Task: estimate the ML-r2SCAN result for F3CoSi2 (space group Immm).
Answer: shear modulus G 18 GPa

Q: What does ML-r2SCAN give for HfPa2SiC2 (space group P63/mmc)?
A: The shear modulus G is 83 GPa.

Q: What does ML-r2SCAN give for ZnIrSc6O (space group F-43m)?
A: The shear modulus G is 42 GPa.

Task: estimate the ML-r2SCAN result for NiCo36Eu6SbP22 (space group Immm).
Answer: shear modulus G 100 GPa

Q: What does ML-r2SCAN give for Nb6PbTe8 (space group P-3)?
A: The shear modulus G is 45 GPa.

Q: What does ML-r2SCAN+rVV10 give for GeI2 (space group Pnma)?
A: The shear modulus G is 9 GPa.

Task: estimate the ML-PBEsol result for WSnNi2Cu2 (space group P-62m).
Answer: shear modulus G 63 GPa

Task: estimate the ML-r2SCAN result for Zn10Cr3 (space group R3).
Answer: shear modulus G 49 GPa

Q: What does ML-r2SCAN give for InZn4Pt5 (space group P4/mmm)?
A: The shear modulus G is 64 GPa.

Q: What does ML-r2SCAN give for Pd2RuCu4 (space group R-3m)?
A: The shear modulus G is 62 GPa.

Q: What does ML-r2SCAN give for MnCaP2 (space group P4/nmm)?
A: The shear modulus G is 40 GPa.

Q: What does ML-r2SCAN give for SrCdInBi2 (space group R-3m)?
A: The shear modulus G is 15 GPa.